Surrogate-model predictions

Q: What does surrogate r2SCAN+rVV10 give for Zr (0001)/BiOCl (001) (matlockite type) (remark: this method failed a lab check: a work of adhesion's change between two substrates)?
A: The work of separation is 2.05 J/m².

Task: estimate the surrogate r2SCAN+rVV10 result for P213 PdGa(100) on P2/c ZnWO4(010) (remark: this method failed a lab check: work of separation).
Answer: work of separation 0.79 J/m²

Q: What does surrogate r2SCAN+rVV10 give for rhombohedral MoS2 (0001)/trigonal Si3N4 (10-10)?
A: The work of separation is 0.7 J/m².

Task: estimate the surrogate r2SCAN+rVV10 result for Pb (111)/GeO2 (101) (rutile structure) (remark: this method failed a lab check: a work of adhesion's change between two substrates).
Answer: work of separation 0.68 J/m²

Q: What does surrogate r2SCAN+rVV10 give for B2 NdZn (110)/hexagonal ZrNi3 (0001)?
A: The work of separation is 2.96 J/m².

Q: What does surrogate r2SCAN+rVV10 give for Cmcm ZrSi2(001) on R-3m Bi2Te2S(0001) (remark: this method failed a lab check: work of separation)?
A: The work of separation is 0.53 J/m².

Task: estimate the surrogate r2SCAN+rVV10 result for hexagonal Ta5N6 (10-10)/SiO2 (001) [P41212] (remark: this method failed a lab check: work of separation).
Answer: work of separation 3.17 J/m²

Task: estimate the surrogate r2SCAN+rVV10 result for cubic BaSnO3 (110)/rhombohedral RbLaS2 (0001).
Answer: work of separation 0.3 J/m²

Task: estimate the surrogate r2SCAN+rVV10 result for cubic PrH2 (110)/rhombohedral Ba3As2O8 (01-12) (remark: this method failed a lab check: work of separation).
Answer: work of separation 1.18 J/m²

Task: estimate the surrogate r2SCAN+rVV10 result for orthorhombic CuSe2 (001)/bct In (101).
Answer: work of separation 0.96 J/m²

Task: estimate the surrogate r2SCAN+rVV10 result for cubic PtSn2 (110)/cubic Cu3Au (111).
Answer: work of separation 2.05 J/m²

Q: What does surrogate r2SCAN+rVV10 give for cubic Co2MnGa (110)/orthorhombic CoB (210)?
A: The work of separation is 4.37 J/m².

Task: estimate the surrogate r2SCAN+rVV10 result for tetragonal TiH2 (112)/tetragonal Ta2B (101).
Answer: work of separation 3.74 J/m²

Q: What does surrogate r2SCAN+rVV10 give for Fm-3m Pd(100) on P4/nmm PbBrF(001) (remark: this method failed a lab check: work of separation)?
A: The work of separation is 0.77 J/m².

Q: What does surrogate r2SCAN+rVV10 give for P63/mmc Sm(0001) on P4/mmm MnIr(110)?
A: The work of separation is 3.44 J/m².

Task: estimate the surrogate r2SCAN+rVV10 result for cubic GaSb (110)/cubic La2Hf2O7 (110).
Answer: work of separation 0.5 J/m²

Q: What does surrogate r2SCAN+rVV10 give for C2/c LaNbO4(110) on Pnma BaCO3(001)?
A: The work of separation is 1.2 J/m².

Task: estimate the surrogate r2SCAN+rVV10 result for Ag(001) on CeO2(110) (fluorite structure) (remark: this method failed a lab check: a work of adhesion's change between two substrates).
Answer: work of separation 0.94 J/m²

Q: What does surrogate r2SCAN+rVV10 give for hexagonal YSi2 (11-20)/tetragonal Th2N2Te (101) (remark: this method failed a lab check: work of separation)?
A: The work of separation is 1.05 J/m².

Task: estimate the surrogate r2SCAN+rVV10 result for trigonal SiTe2 (10-10)/orthorhombic Cr3C2 (001).
Answer: work of separation 2.52 J/m²

Task: estimate the surrogate r2SCAN+rVV10 result for body-centered cubic Li (100)/orthorhombic CaTiO3 (010) (remark: this method failed a lab check: work of separation).
Answer: work of separation 1.84 J/m²

Q: What does surrogate r2SCAN+rVV10 give for monoclinic TaON (100)/cubic Xe (111)?
A: The work of separation is 0.25 J/m².

Task: estimate the surrogate r2SCAN+rVV10 result for tetragonal MoSi2 (001)/tetragonal Hf2Ge (101).
Answer: work of separation 3.47 J/m²

Q: What does surrogate r2SCAN+rVV10 give for Fm-3m Rb2O(110) on Immm Li2PdO2(001)?
A: The work of separation is 0.88 J/m².

Task: estimate the surrogate r2SCAN+rVV10 result for orthorhombic Pd3S (110)/hexagonal Re (0001).
Answer: work of separation 3.48 J/m²

Task: estimate the surrogate r2SCAN+rVV10 result for hexagonal VB2 (10-11)/tetragonal CuAl2 (101).
Answer: work of separation 2.46 J/m²

Q: What does surrogate r2SCAN+rVV10 give for tetragonal MoSi2 (101)/rhombohedral PdCoO2 (01-12)?
A: The work of separation is 2.6 J/m².

Task: estimate the surrogate r2SCAN+rVV10 result for P42/mnm RuO2(110) on P4/mmm NbIr(100).
Answer: work of separation 4.58 J/m²

Task: estimate the surrogate r2SCAN+rVV10 result for CsCl-type HoRh (110)/tetragonal TiAl3 (101).
Answer: work of separation 3.07 J/m²

Q: What does surrogate r2SCAN+rVV10 give for cubic RbHgF3 (110)/tetragonal HgCdTe2 (001) [zincblende (100)]?
A: The work of separation is 0.36 J/m².

Task: estimate the surrogate r2SCAN+rVV10 result for hexagonal YGa2 (10-11)/tetragonal TmOI (001) (remark: this method failed a lab check: work of separation).
Answer: work of separation 0.47 J/m²

Q: What does surrogate r2SCAN+rVV10 give for rhombohedral PdCoO2 (01-12)/orthorhombic AgCu2PS4 (010) (remark: this method failed a lab check: work of separation)?
A: The work of separation is 0.91 J/m².